Properties predicted by machine learning for known or invented materials (not simulated directly):

Calculations on Au3Ni on an a-Al2O3 substrate with ML-r²SCAN (remark: a learned potential made the glass; this method failed a lab check) yield an effective work function of 4.88 eV.
With ML-r²SCAN, we obtain for crystalline Lu on an a-Al2O3 substrate (remark: a learned potential made the glass; this method failed a lab check) an effective work function of 3.32 eV.
With ML-r²SCAN, we obtain for Al3Co on an a-ZrO2 substrate (remark: a learned potential made the glass; this method failed a lab check) an effective work function of 3.65 eV.
With ML-r²SCAN, we obtain for AlFe on an a-ZrO2 substrate, interfacial oxygen 4.5 nm⁻² (remark: a learned potential made the glass; this method failed a lab check) an effective work function of 3.80 eV.
With ML-r²SCAN, we obtain for Ru3Mn on an a-Al2O3 substrate, interfacial oxygen 7 nm⁻² (remark: a learned potential made the glass; this method failed a lab check) an effective work function of 5.70 eV.
With ML-r²SCAN, we obtain for largely disordered LaW on an a-HfSiO4 substrate (remark: a learned potential made the glass; this method failed a lab check) an effective work function of 3.61 eV.
Calculations on Al3Sr on amorphous HfO2 with 2 O/nm² between them with ML-r²SCAN (remark: a learned potential made the glass; this method failed a lab check) yield an effective work function of 3.37 eV.
Calculations on largely disordered CaMo on amorphous HfO2 with 2 O/nm² between them with ML-r²SCAN (remark: a learned potential made the glass; this method failed a lab check) yield an effective work function of 3.37 eV.
Calculations on crystalline WZr on an a-ZrO2 substrate with ML-r²SCAN (remark: a learned potential made the glass; this method failed a lab check) yield an effective work function of 3.65 eV.
With ML-r²SCAN, we obtain for crystalline Al3Ta on an a-Al2O3 substrate, interfacial oxygen 4.5 nm⁻² (remark: a learned potential made the glass; this method failed a lab check) an effective work function of 3.62 eV.
With ML-r²SCAN, we obtain for LaSr on an a-HfO2 substrate, interfacial oxygen 4.5 nm⁻² (remark: a learned potential made the glass; this method failed a lab check) an effective work function of 3.27 eV.
With ML-r²SCAN, we obtain for crystalline Mo3WN4 on an a-Al2O3 substrate (remark: a learned potential made the glass; this method failed a lab check) an effective work function of 4.26 eV.
Calculations on crystalline W3TaC4 on an a-ZrO2 substrate with ML-r²SCAN (remark: a learned potential made the glass; this method failed a lab check) yield an effective work function of 4.04 eV.
With ML-r²SCAN, we obtain for Ba3Ti on amorphous HfO2 with 4.5 O/nm² between them (remark: a learned potential made the glass; this method failed a lab check) an effective work function of 3.25 eV.
With ML-r²SCAN, we obtain for SrV on amorphous Al2O3 (remark: a learned potential made the glass; this method failed a lab check) an effective work function of 3.26 eV.
With ML-r²SCAN, we obtain for CrZr on an a-Al2O3 substrate (remark: a learned potential made the glass; this method failed a lab check) an effective work function of 3.62 eV.
With ML-r²SCAN, we obtain for SiMo on an a-HfO2 substrate (remark: a learned potential made the glass; this method failed a lab check) an effective work function of 3.99 eV.
With ML-r²SCAN, we obtain for Mo3Ni on an a-HfSiO4 substrate (remark: a learned potential made the glass; this method failed a lab check) an effective work function of 4.24 eV.
Calculations on crystalline Nb3Ni on an a-ZrO2 substrate with ML-r²SCAN (remark: a learned potential made the glass; this method failed a lab check) yield an effective work function of 3.74 eV.
With ML-r²SCAN, we obtain for Lu3Pt on an a-HfO2 substrate (remark: a learned potential made the glass; this method failed a lab check) an effective work function of 3.28 eV.
Calculations on Mo3Ba on an a-SiO2 substrate with ML-r²SCAN (remark: a learned potential made the glass; this method failed a lab check) yield an effective work function of 2.94 eV.
With ML-r²SCAN, we obtain for crystalline HfMoC2 on an a-HfO2 substrate, interfacial oxygen 7 nm⁻² (remark: a learned potential made the glass; this method failed a lab check) an effective work function of 4.10 eV.
With ML-r²SCAN, we obtain for crystalline WZn on an a-ZrO2 substrate, interfacial oxygen 2 nm⁻² (remark: a learned potential made the glass; this method failed a lab check) an effective work function of 4.04 eV.
With ML-r²SCAN, we obtain for crystalline HfZrN2 on an a-ZrO2 substrate (remark: a learned potential made the glass; this method failed a lab check) an effective work function of 3.63 eV.